cubic CaO (100) contacted by hexagonal NbN (10-10); ML-r2SCAN+rVV10 with HSE06 band edges (remark: this method failed a lab check); electron Schottky barrier 4.40 eV
cubic MgAl2O4 (111) contacted by cubic Laves phase LuIr2 (111); ML-r2SCAN+rVV10 with HSE06 band edges (remark: this method failed a lab check); electron Schottky barrier 2.19 eV
Fm-3m Pb(111) on Cmcm InVO4(001); ML-r2SCAN+rVV10 with HSE06 band edges (remark: this method failed a lab check); electron Schottky barrier 1.53 eV
Pnma PtGe(001) on Pbam PbZrO3(011); ML-r2SCAN+rVV10 with HSE06 band edges (remark: this method failed a lab check); electron Schottky barrier 1.13 eV